| crystal | symmetry | system | method | ionisation energy [eV] |
|---|---|---|---|---|
| Rb12BaI14 | R-3 | (14-50) slab | ML-DFT (r2SCAN) | 5.53 |
| O | Pnnm | (1 0 1) slab | ML-r2SCAN+rVV10 | 7.05 |
| K4ScF7 | P-1 | (0 1 0) slab | ML-DFT (r2SCAN) | 6.60 |
| LiCuIn2Te4 | P222_1 | (0 2 1) slab | ML-r2SCAN+rVV10 | 5.13 |